Estimates from a network trained on simulations for real and hypothetical materials.

amorphous B66Y23Al11 oxide / ML-r²SCAN+rVV10 (remark: a learned potential made the glass) / formation energy: -3.0 eV/atom
non-crystalline Ga$_{0.53}$Sr$_{0.18}$Zn$_{0.16}$In$_{0.13}$O$_{1.33}$ / ML-r²SCAN+rVV10 (remark: a learned potential made the glass) / formation energy: -2.1 eV/atom
amorphous Co85Al9Cr6 / ML-r²SCAN (remark: a learned potential made the glass) / formation energy: 0.1 eV/atom
amorphous Co44Si35Ti21 oxynitride with 47% N / ML-r²SCAN+rVV10 (remark: a learned potential made the glass) / formation energy: -1.7 eV/atom
non-crystalline Zr$_{0.35}$Al$_{0.33}$Y$_{0.32}$O$_{1.675}$ / ML-r²SCAN+rVV10 (remark: a learned potential made the glass) / formation energy: -3.6 eV/atom
amorphous Lu61C25Y14 oxynitride with 47% N / ML-r²SCAN+rVV10 (remark: a learned potential made the glass) / formation energy: -2.5 eV/atom
amorphous Ag34Ge25Te41 / ML-r²SCAN+rVV10 (remark: a learned potential made the glass) / formation energy: 0.0 eV/atom
non-crystalline Hf$_{0.56}$Al$_{0.23}$Zr$_{0.21}$O$_{1.885}$ / ML-r²SCAN+rVV10 (remark: a learned potential made the glass) / formation energy: -3.6 eV/atom
amorphous Al61Lu27Si12 oxide / ML-r²SCAN+rVV10 (remark: a learned potential made the glass) / formation energy: -3.3 eV/atom
amorphous Ni80N20 / ML-r²SCAN (remark: a learned potential made the glass) / formation energy: 0.2 eV/atom
non-crystalline Ti$_{0.48}$Si$_{0.44}$Al$_{0.08}$O$_{1.96}$ / ML-r²SCAN+rVV10 (remark: a learned potential made the glass) / formation energy: -3.1 eV/atom
non-crystalline In$_{0.48}$Mg$_{0.31}$P$_{0.21}$O$_{1.555}$ / ML-r²SCAN+rVV10 (remark: a learned potential made the glass) / formation energy: -2.3 eV/atom
non-crystalline As$_{10}$Ge$_{10}$Sb$_5$Te$_{75}$ / ML-r²SCAN+rVV10 (remark: a learned potential made the glass) / formation energy: 0.1 eV/atom
non-crystalline Mg$_{13}$Sb$_{50}$Se$_{37}$ / ML-r²SCAN+rVV10 (remark: a learned potential made the glass) / formation energy: -0.3 eV/atom
non-crystalline Ti$_{0.41}$Zr$_{0.24}$Nb$_{0.22}$Al$_{0.13}$O$_{2.045}$ / ML-r²SCAN+rVV10 (remark: a learned potential made the glass) / formation energy: -3.3 eV/atom
amorphous 53.8Ta₂O₅-38.5TiO₂-7.7SiO₂ (mol%) / ML-r²SCAN+rVV10 (remark: a learned potential made the glass) / formation energy: -3.1 eV/atom
non-crystalline Hf$_{0.6}$Ti$_{0.26}$P$_{0.09}$Al$_{0.05}$O$_{2.02}$ / ML-r²SCAN+rVV10 (remark: a learned potential made the glass) / formation energy: -3.5 eV/atom
non-crystalline Si$_{0.65}$Ti$_{0.35}$O$_x$N$_y$ (N/(N+O) = 0.58) / ML-r²SCAN+rVV10 (remark: a learned potential made the glass) / formation energy: -1.9 eV/atom
a-B$_6$Fe$_{47}$Hf$_{13}$Ni$_{34}$ / ML-r²SCAN (remark: a learned potential made the glass) / formation energy: 0.0 eV/atom
non-crystalline Zr$_{0.49}$La$_{0.42}$Ta$_{0.09}$O$_x$N$_y$ (N/(N+O) = 0.5) / ML-r²SCAN+rVV10 (remark: a learned potential made the glass) / formation energy: -2.6 eV/atom
glassy Si0.88Te0.07Ti0.05Ox / ML-r²SCAN+rVV10 (remark: a learned potential made the glass) / formation energy: -2.9 eV/atom
a-Sn$_{21}$Zr$_{79}$ / ML-r²SCAN (remark: a learned potential made the glass) / formation energy: -0.2 eV/atom
amorphous Si63N31H6 at 2.479 g/cm³ / ML-r²SCAN+rVV10 (remark: a learned potential made the glass) / formation energy: -0.4 eV/atom
non-crystalline Ge$_9$Sb$_{19}$Se$_{72}$ / ML-r²SCAN+rVV10 (remark: a learned potential made the glass) / formation energy: -0.1 eV/atom